Surrogate-model predictions

| formula | theory | work of separation [J m⁻²] |
|---|---|---|
| R-3m KLuS2(10-14) on P213 RuSi(110) | ML-r²SCAN+rVV10 | 0.9 |